Estimated by a model fitted to DFT

Calculations on tetragonal Ni3P(101) deposited on hexagonal V2AlC(0001) with ML-estimated r2SCAN+rVV10 yield a work of separation per unit area of 4.77 J/m².

With ML-estimated r2SCAN+rVV10, we obtain for orthorhombic Y3Ge5(011) deposited on orthorhombic PtGe(011) a work of separation per unit area of 1.79 J/m².

With ML-estimated r2SCAN+rVV10, we obtain for Pm-3m LaZn(100) on Fm-3m TiN(100) a work of separation per unit area of 1.69 J/m².

Calculations on α2-Ti3Al(10-10) deposited on cubic LaZn(110) with ML-estimated r2SCAN+rVV10 yield a work of separation per unit area of 2.57 J/m².

With ML-estimated r2SCAN+rVV10, we obtain for L12 ThRh3(100) deposited on α-Pt2Si(112) a work of separation per unit area of 3.79 J/m².

Calculations on α-Ga(100) deposited on cubic ZrN(100) with ML-estimated r2SCAN+rVV10 yield a work of separation per unit area of 1.63 J/m².

Calculations on NiAl(110)/Sr-terminated SrVO3(001) with ML-estimated r2SCAN+rVV10 (remark: this method has passed no lab check, and failed one on pairs that react) yield an interface separation energy of 1.01 J/m².

Calculations on Cd(0001)/CaWO4(112) with ML-estimated r2SCAN+rVV10 (remark: this method failed a lab check: a work of adhesion's change between two substrates) yield an interface separation energy of 0.44 J/m².

Calculations on hexagonal Zr5Si3(10-10) deposited on orthorhombic Na2S5(110) with ML-estimated r2SCAN+rVV10 (remark: this method failed a lab check: work of separation) yield a work of separation per unit area of 3.58 J/m².

Calculations on CuZn(110)/RuSi(110) with ML-estimated r2SCAN+rVV10 (remark: this method has passed no lab check, and failed one on pairs that react) yield an interface separation energy of 3.05 J/m².

With ML-estimated r2SCAN+rVV10, we obtain for Rh(001) on BaO(110) (rock salt structure) (remark: this method failed a lab check: a work of adhesion's change between two substrates) an interface separation energy of 1.55 J/m².

Calculations on D022 NbGa3(001) deposited on CsCl-type SmRh(100) with ML-estimated r2SCAN+rVV10 yield a work of separation per unit area of 3.81 J/m².

With ML-estimated r2SCAN+rVV10, we obtain for orthorhombic NiSi(001) deposited on cubic Si(100) (remark: this method failed a lab check: work of separation) a work of separation per unit area of 2.34 J/m².

Calculations on cubic MgRh2O4(111) deposited on hexagonal Ba4Ta2O9(0001) with ML-estimated r2SCAN+rVV10 yield a work of separation per unit area of 1.87 J/m².

With ML-estimated r2SCAN+rVV10, we obtain for hexagonal Nb3Se4(11-20) deposited on orthorhombic Pt2Ge3(100) a work of separation per unit area of 1.31 J/m².

Calculations on tetragonal Y2BiO2(001) deposited on cubic TiPtGe(100) with ML-estimated r2SCAN+rVV10 (remark: this method failed a lab check: work of separation) yield a work of separation per unit area of 2.57 J/m².

With ML-estimated r2SCAN+rVV10, we obtain for TaN(10-10) [P-62m] deposited on fcc Cu(111) a work of separation per unit area of 3.26 J/m².

Calculations on P63/mmc Ta2AlC(0001) on Cmcm FeAl6(001) with ML-estimated r2SCAN+rVV10 yield a work of separation per unit area of 4.25 J/m².

Calculations on hexagonal Hf(10-11) deposited on cubic ZrRu(111) with ML-estimated r2SCAN+rVV10 yield a work of separation per unit area of 4.66 J/m².

With ML-estimated r2SCAN+rVV10, we obtain for perovskite GdGaO3(100) deposited on hexagonal ZnO(10-10) a work of separation per unit area of 1.96 J/m².

Calculations on Ba(110)/ZrO2-terminated BaZrO3(001) with ML-estimated r2SCAN+rVV10 (remark: this method failed a lab check: a work of adhesion's change between two substrates) yield an interface separation energy of 1.25 J/m².

With ML-estimated r2SCAN+rVV10, we obtain for P-3m1 Ti2O(10-10) on Cmcm ScGe(111) a work of separation per unit area of 3.27 J/m².

With ML-estimated r2SCAN+rVV10, we obtain for F-43m InSb(100) on Pm-3m CsPbF3(100) a work of separation per unit area of 0.51 J/m².

With ML-estimated r2SCAN+rVV10, we obtain for tetragonal CuAu(101) deposited on cubic CdS(110) (remark: this method failed a lab check: work of separation) a work of separation per unit area of 1.05 J/m².